# Properties predicted by machine learning for materials that may not exist (not calculations)

| Crystal | Functional | Unrelaxed work of separation W_sep [J/m2] |
|---|---|---|
| 1L phosphorene in contact with copper(111) | ML-r2SCAN+rVV10 | 1.49 |
| monolayer MoTe2 on NiSi2(110) | ML-r2SCAN+rVV10 | 0.40 |
| 1L molybdenum disulfide in contact with vanadium diselenide | ML-r2SCAN+rVV10 | 0.31 |
| 1L arsenene in contact with cobalt(10-10) | ML-r2SCAN+rVV10 | 2.03 |
| 1L α-In2Se3 (tetrahedral indium down) in contact with nickel disilicide (111) | ML-r2SCAN+rVV10 | 0.29 |
| 1L platinum diselenide in contact with indium(101) | ML-r2SCAN+rVV10 | 0.56 |
| 1L molybdenum disulfide in contact with titanium diselenide | ML-r2SCAN+rVV10 | 0.28 |
| monolayer Sb2Te3 on TaN(100) | ML-r2SCAN+rVV10 | 1.86 |